Formula & Space group & Functional & Static k value \\
\hline
Zr₃Cu₂Tl₂S₈ & #88 & ML-r2SCAN and r2SCAN+rVV10 & 34.1 \\
FeF₃ & #182 & ML-r2SCAN meta-GGA & 8.5 \\